Output of a DFT surrogate for materials that may not exist (not simulated directly):

compound & space group & method & quasi-static Q_LSPR (−ε1/ε2) at 633 nm \\
\hline
AlPd9Y2 & Cmmm, #65 & ML-r2SCAN & 0.16 \\
Sr3Sb4Pd3Rh & P63/mmc & ML-r²SCAN+rVV10 & 0.18 \\
Sn5ScY4 & P-3, #147 & ML-r2SCAN & 0.00 \\
Mo6V4Zr9Hf8 & P-6m2, #187 & ML-r2SCAN & 0.08 \\